Properties predicted by machine learning for materials that may not exist (not simulated directly)

According to ML-r2SCAN, RbAsF6 (P21212) has an energy of formation of -2.6 eV per atom.
At the ML-r2SCAN level, trigonal Ba₇Ca₂Zr₂Pa₄O₂₃ (#164) shows a mean electron mass of 18 electron masses.
At the ML-r2SCAN level, monoclinic RbPbVO₄ (#11) shows a mean electron mass of 3 electron masses.
According to ML-r2SCAN+rVV10 with HSE06 band edges, Te₂SO₇(010) covered by TiB₂(10-12) (remark: this method failed a lab check) has an electron barrier of 2.0 eV.
At the ML-r2SCAN level, Si–Te–Se glass (9 at.% Si, 17 at.% Te and 74 at.% Se) (remark: a learned potential made the glass) shows a static dielectric constant of 12.
According to ML-r2SCAN+rVV10, Yb₃Si₅(10-10) on SnF₃(111) (remark: this method failed a lab check) has a work of separation of 1.8 J/m².
According to ML-r2SCAN+rVV10, trigonal K₂SnP₂S₆ (#147) has a mean electron mass of 0.5 electron masses.
According to ML-r2SCAN+rVV10 with HSE06 band edges, O-site C in orthorhombic MoO₃ (molybdenum trioxide) (#40) (remark: further charges may be stable) has a transition level above valence band (+1/0) of 2.7 eV.
According to ML-r2SCAN, the (30-32) facet of hexagonal BaPt₂Ga₆ (#191) has a surface energy of 0.8 J/m².
At the ML-r2SCAN level, a-ZrO₂ covered by Al₃Ir (remark: a learned potential made the glass; this method failed a lab check) shows an effective work function of 3.6 eV.
According to ML-r2SCAN, the (10-10) facet of hexagonal YFe₆As₄ (#187) has a work function of 4.1 eV.
At the ML-HSE06 level, trigonal Pb₆SiO₈ (#159) shows an electronic permittivity of 4.8.